# Neural-network predictions for real and hypothetical materials (not simulated directly)

When the Si₁₋ₓGeₓ (x = 0.875)/Si₁₋ₓGeₓ (x = 0.03125) interface on Si₀.₅₉₃₇₅Ge₀.₄₀₆₂₅(001) is calculated with ML-HSE06 + spin-orbit coupling (remark: this method failed a lab check), the conduction band offset (second layer relative to the first layer) is -0.6 eV.
When Hg3 Mg1 Te4 (No. 121) is calculated with ML-HSE06 with spin-orbit coupling, the predicted electronic band gap is 0.5 eV.
We ran ML-DFT (r2SCAN) on Cs1 O16 Rb3 Tc4 (No. 51) and found that its electron band mass is 12 m₀.
We ran ML-DFT (r2SCAN) on an Al16 Co10 Pt5 Zr24(010) slab (No. 66) and found that its specific surface energy is 2.0 J/m².
We ran ML-r2SCAN with HSE06 band edges on TaAl3 on β-Ga2O3(100) (remark: this method failed a lab check) and found that its Schottky barrier height for electrons is 0.0 eV.
When I41/amd ZrSiO4(110) on Cmcm KCuO2(110) is calculated with ML-r2SCAN+rVV10 with HSE06 band edges, the valence band offset (film relative to the substrate) is -1.5 eV.
We ran ML-r2SCAN+rVV10 with HSE06 band edges on zircon-type YVO₄(100) with a CuAu(101) overlayer and found that its Schottky barrier height for electrons is 0.5 eV.
We ran ML-DFT (r2SCAN) on the a-HfO₂/Mg₃Mo interface (remark: a learned potential made the glass) and found that its unrelaxed W_sep is 1.9 J/m².
When Cu3 Ga2 Nb3 O8 Se4 (No. 5) is calculated with ML-DFT (r2SCAN), the shear modulus of elasticity is 38 GPa.
When O9 Rb9 Ti2 (No. 2) is calculated with ML-DFT (r2SCAN), the hole mass is 15 m₀.
When CsInHfF6 (P312) is calculated with ML-hybrid DFT (HSE06), the predicted electronic band gap is 5.1 eV.
We ran ML-DFT-PBEsol on a Be1 Sc1(111) slab (No. 63) and found that its specific surface energy is 1.5 J/m².